Machine-learning estimates, not calculations

| Formula | Space group | System | Functional | Remark | Result |
|---|---|---|---|---|---|
| monoclinic ZrO2 | P21/c | Hf on Zr's site next to Sn on Zr's site | ML-estimated HSE06 | shallow levels aren't counted | (0/2-) CTL above the VBM 4.18 eV |
| monoclinic HfO2 | P21/c | complex formed by substitutional Be on the Hf site and a vanadium interstitial | surrogate HSE06 | shallow levels aren't counted | (+/0) CTL above the VBM 3.33 eV |